amorphous Si$_{0.85}$Al$_{0.15}$O$_{0.335}$N$_{1.06}$ / ML-r2SCAN+rVV10 (remark: a learned potential made the glass) / E-modulus: 218 GPa
W$_{63}$Co$_{14}$Si$_{6}$B$_{17}$ glass (at.%) / ML-r2SCAN (remark: a learned potential made the glass; the modulus is about 15% above a fully relaxed glass's) / E-modulus: 246 GPa